orthorhombic BaCu3S4(010) (space group Cmmm) | ML-r²SCAN | r2SCAN Ead(OOH): 3.50 eV
trigonal Mn4B3H9(0001) (space group P-3) | an ML model of the study of adsorption in HSE06 (starting from r2SCAN's structures) | energy of adsorption of OH from the Heyd–Scuseria–Ernzerhof (HSE06) functional: 0.69 eV
monoclinic Ta2CrBi2S4(001) (space group Cm) | ML-r²SCAN | r2SCAN Ead(NH3): -0.64 eV
In2SiO (space group Fddd), (111) surface | ML-r²SCAN | Ead of H using r²SCAN: -0.42 eV
Ti5VCrBi (space group Amm2), (124) surface | ML-r²SCAN | r2SCAN Ead(CH3): -0.53 eV
Na2La8Nb2Zn17 (space group R-3m), (0001) surface | ML-RPBE | DFT-RPBE adsorption energy E_ads of H: -0.31 eV
monoclinic BaLaFeSnO6(010) (space group Pc) | an ML model of the study of adsorption in HSE06 (starting from r2SCAN's structures) | energy of adsorption of OH from the Heyd–Scuseria–Ernzerhof (HSE06) functional: 0.34 eV
monoclinic CaPt3Bi2(20-1) (space group C2/m) | an ML model of the study of adsorption in HSE06+D4 (starting from r2SCAN's structures) | HSE06+D4 adsorption energy of hydrogen: -0.39 eV
Hf2CoRh (space group P4/mmm), (103) surface | ML-r²SCAN | Ead of H using r²SCAN: -0.89 eV
monoclinic La2YFeSe(001) (space group P21/m) | ML-r²SCAN | r2SCAN Ead(NH2): -1.63 eV
monoclinic Ti8Bi2Sb(010) (space group C2/m) | an ML model of the study of adsorption in HSE06 (starting from r2SCAN's structures) | energy of adsorption of H2O from the Heyd–Scuseria–Ernzerhof (HSE06) functional: -1.08 eV
tetragonal TiP(116) (space group I41md) | an ML model of the study of adsorption in HSE06+D4 (starting from r2SCAN+rVV10's structures) | HSE06-D4 adsorption energy of CO: -1.46 eV
monoclinic In4Bi4Se4S(11-2) (space group P2/c) | an ML model of the study of adsorption in HSE06+D4 (starting from r2SCAN+rVV10's structures) | HSE06-D4 adsorption energy of CO: -0.26 eV
orthorhombic Nb3SiBi(130) (space group Cmcm) | ML-r²SCAN | Ead of H using r²SCAN: -1.00 eV
Y3RhGa3 (space group C2/m), (20-1) surface | ML-RPBE | DFT-RPBE adsorption energy E_ads of N: -1.11 eV
orthorhombic Nb2MoFe(112) (space group Cmm2) | an ML model of the study of adsorption in HSE06+D4 (starting from r2SCAN's structures) | HSE06+D4 adsorption energy of hydrogen: -1.15 eV